Approximate values from a learned model for possibly hypothetical materials (not first-principles results):

We ran ML-r2SCAN meta-GGA on ScAg2SnS4 in P222 and found that its estimated band gap with SOC is 0.01 eV.
When BaGe2Cl6 in C2/m is calculated with ML-HSE06 hybrid DFT, the estimated band gap with SOC is 4.12 eV.
We ran ML-r2SCAN+rVV10 on Ba2YAlSe5 in Cmc21 and found that its estimated band gap with SOC is 1.88 eV.
We ran ML-HSE06 hybrid DFT on C18H9BBrF2Sb3 in C2/m and found that its estimated band gap with SOC is 1.77 eV.
We ran ML-HSE06 hybrid DFT on ordered ZrAl0.5In0.5CuTe4 in P2_1/c and found that its estimated band gap with SOC is 0.41 eV.
We ran ML-HSE06 hybrid DFT on Sr2In2S5 in P1 and found that its estimated band gap with SOC is 2.40 eV.
We ran ML-r2SCAN meta-GGA on Mg4Ag3Li in R-3m and found that its estimated band gap with SOC is 0.00 eV.
We ran ML-r2SCAN+rVV10 on La6SnP2Se3 in C2/m and found that its estimated band gap with SOC is 0.00 eV.